Formula & Method & Remark & n-SBH [eV] \\
\hline
trigonal SiO$_2$(10$\bar{1}$0) with a Ti$_3$B$_4$(001) overlayer & ML-r2SCAN+rVV10 with HSE06 band edges & this method failed a lab check & 2.91 \\
P6/mmm AlB2(10-11) on P-3m1 SrMg2As2(0001), fit 3 & ML-r2SCAN+rVV10 with HSE06 band edges & this method failed a lab check & 0.84 \\
Fm-3m TiC(100) on Fm-3m Cs2TeBr6(100) & ML-r2SCAN+rVV10 with HSE06 band edges & this method failed a lab check & 0.87 \\
Fm-3m PtSn2(110) on P2/c InTaO4(010) & ML-r2SCAN+rVV10 with HSE06 band edges & this method failed a lab check & 1.88 \\
I4/mmm MoSi2(001) on R-3m RbErS2(0001) & ML-r2SCAN+rVV10 with HSE06 band edges & this method failed a lab check; 4f levels left out & 2.98 \\
CuGaTe$_2$(110) with a Zr(10$\bar{1}$1) overlayer & ML-r2SCAN+rVV10 with HSE06 band edges & this method failed a lab check & 0.55 \\
Fm-3m NiSi2(110) on Ibam SiS2(010) & ML-r2SCAN+rVV10 with HSE06 band edges & this method failed a lab check & 1.44 \\
AlSb(110) with a hexagonal C(0001) overlayer & ML-r2SCAN+rVV10 with HSE06 band edges & this method failed a lab check & 0.94 \\
AlInP$_2$(100) [zincblende (110)] with an AcH$_2$(110) overlayer & ML-r2SCAN+rVV10 with HSE06 band edges & this method failed a lab check & 0.73 \\
Ag$_3$PSe$_4$(010) with a VN(100) overlayer & ML-r2SCAN+rVV10 with HSE06 band edges & this method failed a lab check & 0.16 \\
BaF$_2$(111) with a Nb$_3$Pt(111) overlayer & ML-r2SCAN+rVV10 with HSE06 band edges & this method failed a lab check & 2.18 \\
I4/mcm CoSn2(110) on P-3m1 SrZn2P2(0001) & ML-r2SCAN+rVV10 with HSE06 band edges & this method failed a lab check & 0.88 \\
CsHgF$_3$(100) with a Pd(111) overlayer & ML-r2SCAN+rVV10 with HSE06 band edges & this method failed a lab check & 0.68 \\
AgYTe$_2$(001) with a NiSb$_2$(010) overlayer & ML-r2SCAN+rVV10 with HSE06 band edges & this method failed a lab check & 0.76 \\
PtP$_2$(100) with a TaRu(110) overlayer & ML-r2SCAN+rVV10 with HSE06 band edges & this method failed a lab check & 0.97 \\
CaS(100) with an Au(111) overlayer & ML-r2SCAN+rVV10 with HSE06 band edges & this method failed a lab check & 1.53 \\
Sc$_2$O$_2$S(0001) with a CoSn(0001) overlayer & ML-r2SCAN+rVV10 with HSE06 band edges & this method failed a lab check & 1.14 \\
Sr$_4$As$_2$O(001) with a NdB$_6$(111) overlayer & ML-r2SCAN+rVV10 with HSE06 band edges & this method failed a lab check; 4f levels left out & 0.60 \\
ZnSb$_2$O$_6$(101) with an Al(111) overlayer & ML-r2SCAN+rVV10 with HSE06 band edges & this method failed a lab check & -0.43 \\
CaWO$_4$(112) with a LaNi$_2$(111) overlayer, coincidence cell 3 & ML-r2SCAN+rVV10 with HSE06 band edges & this method failed a lab check & 0.68 \\
Cu$_2$CdGeSe$_4$(001) with a LaMg(100) overlayer & ML-r2SCAN+rVV10 with HSE06 band edges & this method failed a lab check & 0.36 \\
Cmcm Hf3AlN(010) on P63mc AlN(11-20) & ML-r2SCAN+rVV10 with HSE06 band edges & this method failed a lab check & 2.43 \\
WSe$_2$(0001) with a LiZn(111) overlayer & ML-r2SCAN+rVV10 with HSE06 band edges & this method failed a lab check & 0.34 \\
KTaO$_3$(110) with a Tl(10$\bar{1}$1) overlayer & ML-r2SCAN+rVV10 with HSE06 band edges & this method failed a lab check & -0.22 \\